Q: What does ML-r²SCAN give for Sc6S2TeSe3 [C2/m]?
A: The D(E_F) is 0.46 per eV per atom.

Q: What does ML-r²SCAN give for MnFe15IrRu3 [P3]?
A: The D(E_F) is 0.6 per eV per atom.